Machine-learning estimates, not calculations

Formula & Theory & Remark & Work of separation [J/m²] \\
\hline
NaCl-type ThGe(100) deposited on orthorhombic SiSe$_2$(010) & surrogate r²SCAN+rVV10 & this method failed a lab check: work of separation & 0.53 \\
monoclinic TiO(001) deposited on trigonal Ag$_2$F(01$\bar{1}$1) & surrogate r²SCAN+rVV10 & - & 2.97 \\
tetragonal BaCu$_2$O$_2$(100) deposited on rhombohedral Ba$_3$As$_2$O$_8$(0001) & surrogate r²SCAN+rVV10 & - & 0.89 \\
Pm-3m SrTiO3(110) on Pnnm InS(010) & surrogate r²SCAN+rVV10 & - & 0.86 \\
cubic LuRh$_2$(100) deposited on orthorhombic MgTi$_2$O$_5$(110) & surrogate r²SCAN+rVV10 & this method failed a lab check: work of separation & 2.21 \\
MAX-phase Ti$_2$AlN(0001) deposited on hexagonal Sr(10$\bar{1}$1) & surrogate r²SCAN+rVV10 & - & 1.98 \\
Fm-3m Au(110) on P42/mnm IrO2(110) & surrogate r²SCAN+rVV10 & - & 1.65 \\
hexagonal NbN(10$\bar{1}$0) deposited on trigonal Ag$_2$F(01$\bar{1}$1) & surrogate r²SCAN+rVV10 & - & 1.27 \\
hexagonal TiSe(10$\bar{1}$0) deposited on cubic BaTe(100) & surrogate r²SCAN+rVV10 & this method failed a lab check: work of separation & 0.52 \\
hexagonal TiSe(10$\bar{1}$0) deposited on tetragonal Hf$_2$Si(001) & surrogate r²SCAN+rVV10 & - & 2.72 \\
cubic GaAs(111)B deposited on orthorhombic AgCuS(001) & surrogate r²SCAN+rVV10 & - & 1.93 \\
tetragonal CoPt(001) deposited on rhombohedral KSmS$_2$(0001) & surrogate r²SCAN+rVV10 & this method failed a lab check: work of separation & 0.45 \\
R-3m PdCoO2(01-15) on Fm-3m Fe3Al(100) & surrogate r²SCAN+rVV10 & - & 4.26 \\
C15 ScNi$_2$(100) deposited on tetragonal Nb$_3$B$_2$(110) & surrogate r²SCAN+rVV10 & - & 4.32 \\
cubic KMgF$_3$(100) deposited on rhombohedral NaHoS$_2$(10$\bar{1}$4) & surrogate r²SCAN+rVV10 & - & 1.11 \\
tetragonal CuMnAs(100) deposited on rhombohedral CrBr$_3$(0001) & surrogate r²SCAN+rVV10 & this method failed a lab check: work of separation & 0.48 \\
rhombohedral Sb(0001) deposited on orthorhombic NiGe(001) & surrogate r²SCAN+rVV10 & - & 1 \\
trigonal IrGe$_4$(10$\bar{1}$1) deposited on tetragonal CuAlS$_2$(110) & surrogate r²SCAN+rVV10 & this method failed a lab check: work of separation & 0.7 \\
tetragonal Nb$_5$Ge$_3$(110) deposited on cubic YH$_2$(111) & surrogate r²SCAN+rVV10 & - & 2.09 \\
orthorhombic BiTi$_8$O$_7$(010) deposited on δ-NbN(100) & surrogate r²SCAN+rVV10 & - & 2.16 \\
rhombohedral MgTiO$_3$(10$\bar{1}$4) deposited on cubic SrF$_2$(111) & surrogate r²SCAN+rVV10 & - & 0.97 \\
NaCl-type ThGe(100) deposited on trigonal IrGe$_4$(10$\bar{1}$1) & surrogate r²SCAN+rVV10 & - & 2.19 \\
orthorhombic V$_3$B$_4$(001) deposited on hexagonal WB$_2$(0001) & surrogate r²SCAN+rVV10 & - & 5.56 \\
Fm-3m ThSe(100) on Fm-3m Rh(110) & surrogate r²SCAN+rVV10 & - & 3.63 \\